{"formula": "a-Sc2Ti2O7 on top of 4H-SiC", "xc": "ML-r2SCAN with hybrid band edges", "remark": "a learned potential made the glass; this method failed a lab check", "conduction-band offset ΔEc (Sc2Ti2O7 relative to 4H-SiC) [eV]": -0.20}
{"formula": "ScPt2Al", "sg": "Fm-3m", "xc": "ML-r2SCAN", "remark": "without LO-TO splitting", "top zone-centre optical mode [1/cm]": 283}
{"formula": "InP/InAlSb (In content 25%), coherently strained to (001)-oriented InP", "xc": "ML-HSE06 with spin–orbit coupling", "remark": "this method failed a lab check", "ΔEc (In0.25Al0.75Sb relative to InP) [eV]": 0.54}
{"formula": "largely disordered Zn3Pt on amorphous ZrO2", "xc": "ML-r2SCAN", "remark": "a learned potential made the glass", "ideal work of separation with unrelaxed surfaces [J m-2]": 1.34}
{"formula": "rubidium barium uranium sulfide (Rb3Ba2US6)", "sg": "C2/m", "xc": "ML-HSE06", "estimated bandgap [eV]": 2.81}
{"formula": "amorphous Ge37S36Te22Al5", "xc": "ML-r2SCAN+D3", "remark": "a learned potential made the glass", "ΔE_form [eV atom⁻¹]": -0.20}
{"formula": "diamond(110) contacted by PdSi", "xc": "ML-r2SCAN with HSE06 band edges", "remark": "this method failed a lab check", "φBn [eV]": 4.36}
{"formula": "copper scandium oxide (CuScO2)", "sg": "P63/mmc", "case": "interstitial H, optimal growth conditions for forming the defect", "xc": "ML-r2SCAN with HSE06 band edges", "remark": "further charges may be stable", "energy of defect formation with the Fermi level at the gap centre [eV]": 1.69}